{"compound": "a-ZrO2 with a crystalline MoWC2 metal gate, with 4.5 interfacial O atoms per nm²", "method": "ML-r²SCAN", "remark": "a learned potential made the glass; this method failed a lab check", "effective work function [eV]": 4.28}
{"compound": "Mo2GaK2N7", "space_group": "C2/m", "method": "ML-r²SCAN", "conduction-band effective mass [m_e]": 2.42}
{"compound": "Rh3CdCs2Cl12", "space_group": "R-3m", "method": "ML-r²SCAN", "E_f [eV atom⁻¹]": -1.28}
{"compound": "LaLiP9", "space_group": "P42/m", "system": "Li_{i} defect", "method": "ML-HSE", "remark": "further charges may be stable", "(0/+) donor level above the valence band [eV]": 1.44}